Estimated by a model fitted to DFT

ML-predicted r2SCAN+rVV10 predicts that CsCl-type VTc(100) on a rhombohedral RbErS2(10-14) substrate (remark: this method failed a lab check: work of separation) has a separation work of 1.54 J m-2. ML-predicted r2SCAN+rVV10 predicts that P21/m HfTe3(001) on C2/c ZrMo2O8(001) (remark: this method failed a lab check: work of separation) has a separation work of 0.36 J m-2. ML-predicted r2SCAN+rVV10 predicts that hexagonal Zn(10-10) on an orthorhombic BaZnOS(110) substrate (remark: this method failed a lab check: work of separation) has a separation work of 1.06 J m-2. ML-predicted r2SCAN+rVV10 gives P63/mmc Ho(0001) on C2/c SrAl4O7(100) (remark: this method failed a lab check: work of separation) a separation work of 1.67 J m-2.